Estimated by a model fitted to DFT

With ML-predicted r2SCAN+rVV10, we obtain for Zn(0001) on NaTaO3(120) (orthorhombic perovskite structure) (remark: this method failed a lab check: a work of adhesion's change between two substrates) a W_sep of 0.4 J/m^2. With ML-predicted r2SCAN+rVV10, we obtain for a Ge(111) [Fd-3m]/Sr4P2O(001) [I4/mmm] junction a W_sep of 1.05 J/m^2. Calculations on I-4 Zr3Te(100) on P4/mmm TiAl(101) with ML-predicted r2SCAN+rVV10 yield a W_sep of 2.86 J/m^2. Calculations on I41/amd Sn(101) on P42/mnm MgH2(110) with ML-predicted r2SCAN+rVV10 (remark: this method failed a lab check: work of separation) yield a W_sep of 0.54 J/m^2.